Estimated by a model fitted to DFT

{"compound": "P-62m TaN(11-20) on I-42m Cu2HgSiTe4(001)", "method": "estimated r²SCAN+rVV10", "remark": "this method failed a lab check: work of separation", "work of separation [J/m²]": 0.8}
{"compound": "P63/mcm Zr5Si3(10-10) on Fm-3m Rh(110)", "method": "estimated r²SCAN+rVV10", "work of separation [J/m²]": 5.2}
{"compound": "P63/mmc GaSe(0001) on R-3 NiTiO3(0001)", "method": "estimated r²SCAN+rVV10", "work of separation [J/m²]": 0.5}
{"compound": "film of monoclinic PbTi₃O₇(100) on trigonal Mg₃Nb₆O₁₁(11-20)", "method": "estimated r²SCAN+rVV10", "work of separation [J/m²]": 2}
{"compound": "K(110)/TaB(101)", "method": "estimated r²SCAN+rVV10", "remark": "this method has passed no lab check, and failed one on pairs that react", "work of separation [J/m²]": 1}
{"compound": "Fd-3m LaRh2(110) on Fm-3m Rb2S(110)", "method": "estimated r²SCAN+rVV10", "remark": "this method failed a lab check: work of separation", "work of separation [J/m²]": 1.1}
{"compound": "film of B2 TbMg(100) on tetragonal TiAl₃(001)", "method": "estimated r²SCAN+rVV10", "work of separation [J/m²]": 3}
{"compound": "film of rhombohedral Y₂C(10-14) on cubic NaCl(100)", "method": "estimated r²SCAN+rVV10", "remark": "this method failed a lab check: work of separation", "work of separation [J/m²]": 0.3}
{"compound": "Sn(100)/Mo₂C(111)", "method": "estimated r²SCAN+rVV10", "remark": "this method has passed no lab check, and failed one on pairs that react", "work of separation [J/m²]": 2.5}
{"compound": "film of orthorhombic PbBr₂(001) on fluorite ThO₂(111)", "method": "estimated r²SCAN+rVV10", "work of separation [J/m²]": 0.4}
{"compound": "Al(001) on YB-ended YB2(11−21) (aluminium diboride structure)", "method": "estimated r²SCAN+rVV10", "remark": "this method has passed no lab check, and failed one on pairs that react", "work of separation [J/m²]": 2.5}
{"compound": "Immm Rb2PtS2(001) on R-3m CaCN2(01-12)", "method": "estimated r²SCAN+rVV10", "work of separation [J/m²]": 0.3}